Machine-learning estimates, not calculations

1. magnesium oxide (Fm3̄m), pair made of a S atom occupying an O lattice site and interstitial Na: surrogate HSE06 (remark: shallow levels aren't counted) transition level ε(3+/+) measured from the VBM 0.25 eV